ML estimates for real and hypothetical materials.

Rb6TaVS8 in P-4m2 (absolute temperature 300 K) was studied in ML-r2SCAN+rVV10, where its median speed (heat carriers) equals 1.47 km/s.

Within ML-r2SCAN shifted to the HSE06 gap+SOC, Cs2BiSbS5 in Cmc21 is found to have a refractive index at long wavelengths of 2.44.

Within ML-DFT (r2SCAN), Sr2Ni4SnSb in P3 is found to have a volume of 21.3 Å³/atom.

Within ML-r2SCAN with HSE06 band edges, substitutional neodymium on the calcium site (Nd_Ca) in orthorhombic Ca2Sn (at the defect's most favorable μ limit) (remark: further charges may be stable) is found to have a formation energy with Fermi level at valence band top (charge 0) of 0.33 eV.

ZrTaAg in P-62m was studied in ML-DFT (r2SCAN), where its elastic constant (C12) equals 108 GPa.

Within ML-r2SCAN+rVV10, Ni(001) on MoB2(10−14) (rhombohedral MoB2 structure) (remark: this method failed a lab check) is found to have a contact angle of 61 degrees.

Within ML-DFT (r2SCAN), InSnSbO6 in P-31c is found to have an elastic constant (C13) of 114 GPa.

Within ML-DFT (r2SCAN), NdOsSi3 in I4mm is found to have a resistivity times mean free path along worst axis of 19.0 ×10⁻¹⁶ Ω m².

Within ML-r2SCAN+rVV10, against HSE06's band edges, hydrogen at an interstitial site (H_i) in As4S5 in P21/m is found to have a defect's deepest level, from the nearer band edge of 1.11 eV.

amorphous Ag0.11Ge0.89 was studied in ML-r2SCAN+rVV10 (remark: a learned potential made the glass), where its mean coordination equals 5.0.

ScAl2TiO6 in Pna21 was studied in ML-r2SCAN+U, where its density equals 3.96 g/cm³.

Within ML-r2SCAN+U+rVV10 shifted to the HSE06 gap, TiCl3 in P63/mcm is found to have a refractive index at long wavelengths of 1.91.

Within ML-r2SCAN+rVV10 with HSE06 band edges, substitutional fluorine on the selenium site (F_Se) in Rb2Pd3Se4 in Fddd (remark: further charges may be stable) is found to have a transition level below conduction band (+1/0) of 0.87 eV.

K2Rb2Ce2Se13 in P4/nbm was studied in ML-r2SCAN+rVV10 shifted to the HSE06 gap, where its efficiency of an ideal solar cell 0.5 μm thick by direct absorption equals 14.6 %.

Ba2SbF in Cmce was studied in ML-r2SCAN+SOC, where its r2SCAN gap with the coupling equals 0.98 eV.

Cu2In3Sn in R3m was studied in ML-DFT (r2SCAN), where its unscreened plasma energy of free electrons equals 7.65 eV.

La2ZnF12 in P-1 was studied in ML-r2SCAN+SOC, where its conduction spin splitting equals 0.0 meV.

Within ML-DFT (r2SCAN), Zr12Ti12Cr4Bi7As in P3121 is found to have a states at Fermi level of 0.64 per eV per atom.

Ca3Y15Zn7O18 in P1 was studied in ML-DFT (r2SCAN), where its reflectance (550 nm) equals 35.3 %.

KTlLa4O4Te3 in C2/m was studied in ML-r2SCAN and HSE06, where its strongest infrared line's intensity equals 2839 km/mol.

Within ML-r2SCAN with HSE06's shift, amorphous HfLaOxNy (Hf:La = 72:28, O:N = 54:46) (remark: a learned potential made the glass; this method failed a lab check) is found to have a refractive index at 633 nm of 2.409.

Within ML-HSE06+SOC, the Hg0.3125Zn0.6875S0.625Se0.375–Al0.1875Ga0.8125As0.8125P0.1875 heterointerface, pseudomorphic on InP(001) is found to have an estimated first layer's gap of 1.44 eV.

Within ML-DFT (r2SCAN), Cu3Te4S8I2Cl in P21/m is found to have a distance to the next conduction band of 0.05 eV.

cubic YMg (100) grown on cubic TmAu (110), fit 3 was studied in ML-r2SCAN+rVV10, where its contact potential equals -0.53 eV.